Estimated by a model fitted to DFT

According to ML-r²SCAN+rVV10, I4/mcm CuAl2(101) on P-3m1 ZrSe2(0001) (remark: this method failed a lab check: work of separation) has a work of separation per unit area of 0.62 J/m^2.
At the ML-r²SCAN+rVV10 level, cobalt aluminide (110) on O-terminated PdCoO2(0001) (delafossite type) (remark: this method has passed no lab check, and failed one on pairs that react) shows an interface separation energy of 3.84 J/m^2.